{"compound": "Y0.67Al0.33O1.39N0.07 glass", "method": "ML-r2SCAN+rVV10", "remark": "a learned potential made the glass", "elastic modulus [GPa]": 116}
{"compound": "Al30Ni70 glass", "method": "ML-DFT-r2SCAN", "remark": "a learned potential made the glass; the modulus is about 15% above a fully relaxed glass's", "elastic modulus [GPa]": 126}
{"compound": "Te45Se29Sb15As11 glass", "method": "ML-r2SCAN+rVV10", "remark": "a learned potential made the glass", "elastic modulus [GPa]": 18.8}
{"compound": "Se43Si32Al25 glass", "method": "ML-r2SCAN+rVV10", "remark": "a learned potential made the glass", "elastic modulus [GPa]": 52.2}
{"compound": "amorphous Si49B34Al17 oxide", "method": "ML-r2SCAN+rVV10", "remark": "a learned potential made the glass", "elastic modulus [GPa]": 54}
{"compound": "Se65Sb30Ag5 glass", "method": "ML-r2SCAN+rVV10", "remark": "a learned potential made the glass", "elastic modulus [GPa]": 20.9}
{"compound": "Ta70Ni16Si14 glass", "method": "ML-DFT-r2SCAN", "remark": "a learned potential made the glass; the modulus is about 15% above a fully relaxed glass's", "elastic modulus [GPa]": 168}
{"compound": "amorphous Hf57Al22Zr21 oxynitride with 43% N", "method": "ML-r2SCAN+rVV10", "remark": "a learned potential made the glass", "elastic modulus [GPa]": 161}